Throughout this document, values are a machine-learned model's estimates of what the named functional would produce, not calculations or measurements. Some random noise has been added.

We consider Pt(111) on CuAl2-type Ni2B(101) with Cl at an areal density of 13.6 nm^-2 trapped beneath the film (remark: this method has passed no lab check, and failed one on pairs that react), for which the surrogate r²SCAN+rVV10 relaxed work of separation (cost per unit area of detaching the film, with the impurity on the more favourable face) is 1.92 J m-2.
With surrogate r2SCAN, the relaxed work of separation (cost per unit area of detaching the film, with the impurity on the more favourable face) for the Rh(001)/rhombohedral perovskite-type LaAlO3(10-10) interface after the addition of O impurities at 2.1e14 cm⁻² (remark: not checked against measurements) is about 0.9 J m-2.
Using surrogate r2SCAN, we find that the interfacial work of separation for a layer of TiN(001) on a substrate of CrB-type VB(101) with a sheet density of 1.2e15 C atoms per cm² sandwiched between them (remark: not checked against measurements) is 0.6 J m-2.
Note that the surrogate r²SCAN+rVV10 relaxed film-substrate work of separation for Be(0001) on Nb-terminated aluminium diboride-type NbB2(0001) with 1/2 ML of Zr trapped beneath the film (remark: this method has passed no lab check, and failed one on pairs that react) is about 3.69 J m-2.
Note on the Ag(001)/tugarinovite-type WO2(111) boundary decorated with B impurities at 8.2e14 cm⁻² (remark: not checked against measurements): relaxed work of separation with surrogate r2SCAN is 1.1 J m-2.
Method: surrogate r2SCAN; property: work of separation after relaxation; structure: Ru(0001) on rutile-type OsO2(110) with F at a dose of 8.3e14 cm^-2 trapped beneath the film (remark: not checked against measurements); value: about 1.12 J m-2.
The entry for a film of CuAu(101) on anti-CdI2-type Ta2C(01-11) with 3.8e14 atoms/cm² of C at the interface (remark: this method has passed no lab check, and failed one on pairs that react) records the surrogate r²SCAN+rVV10 work of separation (relaxed, with the impurity staying on whichever surface gives the lower energy) as 2.7 J m-2.
The film-substrate work of separation (including relaxation, with the impurity remaining on the surface where it is more stable) that surrogate r²SCAN+rVV10 assigns to HfO2(-111) (baddeleyite type) covered first with N at 0.83 monolayer coverage and then with Rh(001) (remark: this method failed a lab check: a work of adhesion's change between two substrates) is about 1.1 J m-2.
We consider Sn(100) on TaN(001) (rock salt type) with 12.5 atoms/nm² of Mn between them (remark: this method has passed no lab check, and failed one on pairs that react), for which the surrogate r²SCAN+rVV10 interfacial work of separation (both surfaces relaxed, impurity retained by the one that binds it more strongly) is 4.4 J m-2.
Within surrogate r2SCAN, the relaxed interfacial work of separation for the interface between Rh(111) and lithium niobate-type LiTaO3(10-10) containing F at a coverage of 0.42 ML (remark: not checked against measurements) comes to 1.1 J m-2.
In surrogate r²SCAN+rVV10, the work of separation (relaxed separated slabs minus the joined interface, per unit area, with the impurity on its preferred side) associated with Cd(0001) bonded to ZrO2(100) (polar orthorhombic hafnia type) with B at a dose of 9.1e14 cm^-2 in between (remark: this method failed a lab check: a work of adhesion's change between two substrates) is about 0.6 J m-2.
For a system consisting of Ni(111) on TaN-terminated TaN(11-21) (ε-TaN type) with a sheet density of 1.9e14 N atoms per cm² where the two meet (remark: not checked against measurements), the surrogate r2SCAN work of separation is about 3.32 J m-2.
When an interface holding an amount of H equivalent to 1 ML between K(110) and rock salt-type TiC(110) (remark: this method has passed no lab check, and failed one on pairs that react) is treated with surrogate r²SCAN+rVV10, the work of separation (relaxed, with the impurity staying on whichever surface gives the lower energy) is 1.1 J m-2.
The entry for rhombohedral perovskite-type LaAlO3(10-14) coated with RuAl(110), with an amount of H equivalent to 3/4 ML at the boundary (remark: not checked against measurements) records the surrogate r2SCAN relaxed separation work (lower of the values for leaving the impurity on the film or on the substrate) as 1.3 J m-2.
For Pd(111) on ZrO2(111) (baddeleyite type) with 11.1 atoms/nm² of C between them (remark: this method failed a lab check: a work of adhesion's change between two substrates), the surrogate r²SCAN+rVV10 work of separation is about 1.1 J m-2.
Entry for W(110)/molybdenum disilicide-type MoSi2(101) with 0.95 ML of Cr between film and substrate (remark: this method has passed no lab check, and failed one on pairs that react): surrogate r²SCAN+rVV10 separation energy per unit area (after relaxation, impurity kept on the side that minimizes the energy) = about 5.0 J m-2.
